formula  symmetry  method  remark  result
Fm-3m Co2FeAl(100) on Fd-3m C(110), fit 2  -  ML-r2SCAN+rVV10 with HSE06 band edges  this method failed a lab check  n-type Schottky barrier 4.26 eV
Ir3Ga  I4/mmm  ML-DFT-r2SCAN  -  estimated energy gap 0.00 eV
ordered BiTe₀.₅Se₂.₅  Cmcm  ML-DFT-r2SCAN  -  estimated energy gap 0.14 eV
ZnCo in contact with HfO₂  -  ML-DFT-r2SCAN  a learned potential made the glass; this method failed a lab check  effective work function 3.77 eV
Sr₂AlRhO₆  Fm-3m  ML-DFT-r2SCAN  without LO-TO splitting  highest phonon wavenumber at q = 0 (without LO–TO splitting) 778 cm-1
hexagonal NiSb (0001)/tetragonal BaO₂ (110) interface, fit 4  -  ML-r2SCAN+rVV10 with HSE06 band edges  this method failed a lab check  n-type Schottky barrier 0.82 eV
Cmcm Nb2B3(010) on R-3m KYS2(0001)  -  ML-r2SCAN+rVV10  this method failed a lab check  work of separation 0.31 J/m2
Al₀.₀₆₂₅Ga₀.₉₃₇₅As₀.₀₆₂₅Sb₀.₉₃₇₅–In₀.₄₃₇₅Al₀.₅Ga₀.₀₆₂₅As heterointerface, pseudomorphic on In₀.₃₇₅Al₀.₆₂₅As(001)  -  ML-HSE06 + spin-orbit coupling  this method failed a lab check  conduction band offset (In₀.₄₃₇₅Al₀.₅Ga₀.₀₆₂₅As relative to Al₀.₀₆₂₅Ga₀.₉₃₇₅As₀.₀₆₂₅Sb₀.₉₃₇₅) -0.32 eV
(10-1) BaOs₄As₁₂ surface  P2₁/m  ML-DFT-r2SCAN  -  surface energy per unit area 1.03 J/m2
(10-10) ScHf₃ surface  P6₃/mmc  ML-DFT-r2SCAN  -  workfunction 3.63 eV
non-crystalline Hf–Ca–B (57 at.% Hf, 39 at.% Ca and 4 at.% B)  -  ML-DFT-r2SCAN  a learned potential made the glass; the modulus is about 15% above a fully relaxed glass's  modulus of elasticity in tension 37.3 GPa
Si (110)–Pd₅In₃ interface  -  ML-r2SCAN with HSE06 band edges  this method failed a lab check  n-type Schottky barrier 0.62 eV